All values below are estimates from a machine-learned model of what the named method would give, not calculations or measurements. Some random noise has been added.

If ML-estimated r2SCAN is used for CuZn(110) on Ni2B(101) (CuAl2 structure) with 9.4e14 B atoms per square centimetre between them (remark: not checked against measurements), the resulting work of adhesion (energy per area to part the interface into relaxed surfaces, leaving the impurity where the energy is lower) is 2.5 J/m².
The value we adopt for the ML-estimated r2SCAN segregation energy (best interface site versus semiconductor bulk, negative values favour pile-up) of TiAl3 on Ge(001) with S on a host lattice site at the interface (remark: an idealized interface) is -2.2 eV.
Our ML-estimated HSE06 estimate of the pair binding strength (energy by which the neutral pair lies below its separate neutral constituents) for the Mo interstitial with one Ag atom in place of a host Zn atom as its nearest neighbour in zinc-blende ZnTe is 1.97 eV.
The ML-estimated HSE06 pairing energy (isolated neutral defects minus neutral pair, positive if bound) for Zn occupying one Si site with S on a host lattice site as its nearest neighbour in silicon is 2.3 eV.
With exchange and correlation described by ML-estimated HSE06, the neutral complex binding energy for the nearest-neighbour configuration of a single W interstitial and substitutional Cd on the Ge site in SiGe is 2.0 eV.
The ML-estimated HSE06 data give the pair binding energy for a defect pair in Ge with F occupying one Ge site next to interstitial vanadium (remark: all defects neutral) as about 2.5 eV.
The predicted pair dissociation energy (energy needed to split the neutral pair into isolated neutral defects) for a single Hf interstitial immediately neighbouring a single S atom replacing Te in zinc-blende CdTe, using ML-estimated HSE06, is 0.7 eV.
This section concerns an interface holding 2.7 atoms of B per square nanometre between NiAl(110) and α-MoB-type MoB(110) (remark: not checked against measurements), whose relaxed work of separation (impurity left on the energetically preferred surface) in ML-estimated r2SCAN is 3.1 J/m2.
